Surrogate-model predictions

compound, theory, remark, W_sep [J m⁻²]
V3B4(110) covered by TiSe(10-10), ML-estimated r²SCAN+rVV10, -, 2.23
Fm-3m Co2FeAl(100) on Pm-3m NdHg(111), ML-estimated r²SCAN+rVV10, -, 2.95
Nb2C(01−11) (anti-CdI2 structure)/Pd(001) interface, ML-estimated r²SCAN+rVV10, "this method has passed no lab check, and failed one on pairs that react", 4.17
WP2(010) covered by Cu(111), ML-estimated r²SCAN+rVV10, -, 2.09
Ge(100) covered by FeP2(101), ML-estimated r²SCAN+rVV10, -, 2.1
LaCuO2(01-12) covered by BaSe3(100), ML-estimated r²SCAN+rVV10, -, 0.52
LaYO3(110) covered by YMg(110), ML-estimated r²SCAN+rVV10, this method failed a lab check: work of separation, 1.6
Mo5Si3(110) covered by Y2C(10-14), ML-estimated r²SCAN+rVV10, -, 2.68
Im-3m Mo(110) on I41/amd ScVO4(100), ML-estimated r²SCAN+rVV10, this method failed a lab check: work of separation, 1.57
Ge4As2Te7(0001) covered by TaB(010), ML-estimated r²SCAN+rVV10, this method failed a lab check: work of separation, 2.65
BaSnO3(100) covered by AlAs(100), ML-estimated r²SCAN+rVV10, -, 2.19
YCo5(0001) covered by NiMnSb(111), ML-estimated r²SCAN+rVV10, -, 3.93